# Output of a DFT surrogate for real and hypothetical materials (not first-principles results)

With ML-r²SCAN+D3, we obtain for a-GaGeTeSe (atomic ratio Ga:Ge:Te:Se = 10:32:44:14) (remark: a learned potential made the glass) a predicted electronic gap not counting tail states of 1.09 eV.
Calculations on α-In₂Se₃ monolayer (octahedral In down) in contact with TiS₂ with ML-r²SCAN+rVV10 with HSE06 band edges (remark: this method failed a lab check) yield a Φ_Bn of 0.47 eV.